Surrogate-model predictions

A B–W defect pair (BHf–WHf) in hafnium(IV) oxide in Pca2_1 was studied in surrogate hybrid DFT (HSE06), where its association energy for (B(Hf)-W(Hf))^{•••} from B(Hf)^{•} + W(Hf)^{••} (energy released on pairing) equals 0.47 eV.
A S–Si defect pair (SO–SiO) in monoclinic gallium sesquioxide was studied in surrogate hybrid DFT (HSE06), where its association energy for (S(O)-Si(O))^{×} from S(O)^{×} + Si(O)^{×} (energy released on pairing) equals 0.67 eV.
A Cl–Fe defect pair (ClN–FeGa) in hexagonal gallium mononitride was studied in estimated hybrid DFT (HSE06), where its association energy for neutral defects (energy released on pairing) equals 1.81 eV.